Output of a DFT surrogate for known or invented materials.

We ran ML-r²SCAN with HSE06 band edges on interstitial Cu in GaF3 in Cmcm (remark: further charges may be stable) and found that its (-/0) CTL above the VBM is 7.17 eV. When monoclinic Nd₂Cu₂NiSO₉ in C2 is calculated with ML-r²SCAN+U+rVV10, the heat of formation is -2.13 eV per atom.